ML-r²SCAN+rVV10 with HSE06 band edges gives the Mg(0001)/AgGaSe₂(110) contact (remark: this method failed a lab check) an electron barrier of 0.0 eV.